Estimates, from a fitted model

Columns: ML-estimated enthalpy of formation [eV/at.]; ML-estimated isotropic shear modulus [GPa]; ML-estimated atomic volume [Å³ per atom]; ML-estimated T_m [K]
ordered LaSb0.5As0.5 is -1.51, 35.3, 31.6, 2100
V2Te7Ge is -0.26, 14.2, 27.1, 930
lead(IV) iodide is -0.32, 5.6, 44.2, 520
Ho4Sb6O21 (I213) is -2.44, 77, 12.69, 1900
FeO3 is -0.80, 12.4, 14.00, 440
rhenium tetrafluoride is -2.12, 18.8, 13.35, 670
LaAl12 is -0.18, 42.0, 18.58, 1100
AgSb2Pd4 is -0.42, 28.1, 17.33, 1200
Er3CuP3SO16 is -2.81, 44.8, 12.43, 1400
rubidium hexabromoplatinate is -1.19, 7.0, 31.6, 800
LuMn2 is -0.15, 56, 16.83, 1600
Cu0.4Zn0.6Cr2Se4 (Fd-3m) is -0.72, 31.3, 20.4, 1400
cubic LaNa3N2 (Ia-3, cubic) is -0.48, 31.5, 17.29, 1100
Eu3NbGa6Ni2 is -0.57, 40.3, 19.46, 1200
Er2ScI9 is -1.51, 8.7, 40.4, 1100
tetragonal SC2 (P42/mnm, tetragonal) is 0.37, 5.4, 17.87, 570
NaICl2O2 is -0.94, 8.7, 21.4, 500
rhombohedral Dy2Al17 (R-3m, rhombohedral) is -0.22, 46.5, 18.09, 1200
Co2NiP is -0.44, 76, 10.82, 1400
BaCeNb2Sn2O10 is -2.80, 48.8, 14.58, 1500
Mn2.8N1.95Zn0.2 is -0.44, 88, 10.69, 1600
W4S11 (Pnma) is -0.56, 25.8, 20.3, 1100
manganese diphosphide is -0.46, 130, 13.29, 1400
Ag2P is 0.02, 28.6, 17.60, 1100
Mg2N3 is -0.37, 52, 11.42, 1200
strontium selenogallate is -1.23, 20.8, 26.8, 1300
tetragonal Mg4S3 (I41/amd, tetragonal) is -1.46, 31.8, 19.68, 1700
Mg0.11Fe0.89O is -1.64, 56, 10.23, 1600
rhombohedral aluminum oxyfluoride (R-3m, rhombohedral) is -3.73, 105, 9.59, 1800
Rb2GePbO4 is -1.77, 15.5, 19.53, 1100
Bi3Re4Cl3O17 is -1.51, 16.8, 16.74, 860
Na2S8H2Ru3 is -0.60, 26.0, 17.00, 940